Learned estimates of DFT results for materials that may not exist (not simulated directly)

compound  space group  case  method  ionization potential [eV]
CaSn2O5  Cmcm  (130) surface, from the bulk band edges  ML-hybrid DFT (HSE06)  7.0
CaFr2At4(103) surface  No. 139  from the bulk band edges  ML-hybrid DFT (HSE06)  5.8
C16H20S2(100) surface  No. 20  from the bulk band edges  ML-hybrid DFT (HSE06)  5.3
CrSrO4(100) surface  No. 62  from the bulk band edges  ML-DFT (r2SCAN)  6.7
NaSbO3(111) surface  No. 221  from the bulk band edges  ML-hybrid DFT (HSE06)  7.8
SrLa2Pd3S4  I-42d  (101) surface, from the bulk band edges  ML-DFT (r2SCAN)  4.2
KGe4BS7(210) surface  No. 95  from the bulk band edges  ML-r2SCAN+rVV10  5.6
U2O(SO4)  C2/m  (11-1) surface, from the bulk band edges  ML-hybrid DFT (HSE06)  6.9